Estimated by a model fitted to DFT

formula, theory, remark, work of separation [J/m²]
PrCd (100) on cubic CuI (100), ML-estimated r2SCAN+rVV10, this method failed a lab check: work of separation, 1.86
Si₂CN₄ (100) on Cu₂O (110), ML-estimated r2SCAN+rVV10, -, 1
I-43d Sc4C3(110) on F-43m GaSb(110), ML-estimated r2SCAN+rVV10, -, 2.22
Ga (010) in contact with rhombohedral trifluoride-structured AlF₃ (011̄2), ML-estimated r2SCAN+rVV10, this method failed a lab check: a work of adhesion's change between two substrates, 0.33
P-4m2 InGaP2(001) [zincblende (100)] on Fm-3m LiH(100), ML-estimated r2SCAN+rVV10, -, 0.62
TaAs (101) on Ti₂C (110), ML-estimated r2SCAN+rVV10, -, 3.51
MoC (101̄0) on Rb₂Te (110), ML-estimated r2SCAN+rVV10, this method failed a lab check: work of separation, 0.75
YGe₃ (001) on tetragonal PbTiO₃ (100), ML-estimated r2SCAN+rVV10, this method failed a lab check: work of separation, 1.64
YSi (001) on FeCo (110), ML-estimated r2SCAN+rVV10, -, 2.81
Pm-3m AuZn(110) on P-3m1 SiTe2(0001), ML-estimated r2SCAN+rVV10, -, 0.89
Co₂B (110) on VB (010), ML-estimated r2SCAN+rVV10, -, 5.92
Mo (110) on CoGa₃ (100), ML-estimated r2SCAN+rVV10, -, 3.68
Cmcm TiSi2(021) on C2221 Y3TaO7(100), ML-estimated r2SCAN+rVV10, this method failed a lab check: work of separation, 1.33
PtCoO₂ (011̄2) on ScAl₃ (110), ML-estimated r2SCAN+rVV10, -, 2.93
Mo (110) on Ta₃B₂ (111), ML-estimated r2SCAN+rVV10, -, 5.24
MoSi₂ (110) on CaS (100), ML-estimated r2SCAN+rVV10, this method failed a lab check: work of separation, 1.07
Zr₃Te (110) on HoRh (110), ML-estimated r2SCAN+rVV10, -, 3.13
Ba (110) in contact with TiSi₂ (111) (C54 type), ML-estimated r2SCAN+rVV10, "this method has passed no lab check, and failed one on pairs that react", 1.8
NbB₂ (101̄1) on LaOF (001), ML-estimated r2SCAN+rVV10, this method failed a lab check: work of separation, 1.34
GaSb (111)A on MoSe₂ (0001), ML-estimated r2SCAN+rVV10, -, 0.27
BaHfN₂ (001) on MgO (100), ML-estimated r2SCAN+rVV10, -, 0.76
HfN (100) on K₂O (111), ML-estimated r2SCAN+rVV10, this method failed a lab check: work of separation, 0.33
P63/mmc V2GaC(0001) on P63/mmc Ti3Al(0001), ML-estimated r2SCAN+rVV10, -, 5.27
RuAl (110) in contact with TiSi₂ (010) (C49 type), ML-estimated r2SCAN+rVV10, "this method has passed no lab check, and failed one on pairs that react", 4.09
Ti₅Si₃ (0001) on K₂S₃ (110), ML-estimated r2SCAN+rVV10, this method failed a lab check: work of separation, 3
Ca₃WO₆ (101̄) on BiFeO₃ (112̄0), ML-estimated r2SCAN+rVV10, -, 2.53
P6/mmm NbAu2(11-20) on Pm-3m SrTiO3(100), ML-estimated r2SCAN+rVV10, this method failed a lab check: work of separation, 2.12
YGe₃ (021) on Au (111), ML-estimated r2SCAN+rVV10, -, 1.97
tetragonal HfO₂ (100) on ferroelectric orthorhombic ZrO₂ (100), ML-estimated r2SCAN+rVV10, -, 1.88
Al (111) on Nd₂O₃ (0001), ML-estimated r2SCAN+rVV10, this method failed a lab check: work of separation, 1.01
NbSb₂ (101̄) on β-W (111), ML-estimated r2SCAN+rVV10, -, 3.12
YbIn (110) on Nb₃B₄ (001), ML-estimated r2SCAN+rVV10, -, 3.2